Surrogate-model predictions

surrogate HSE06 gives a nearest-neighbor pair of a Ca_W substitution and Ag replacing a W atom in 2H-WSe2 (remark: shallow levels aren't counted) a thermodynamic charge transition level (-1/-2) from the valence band of 0.86 eV.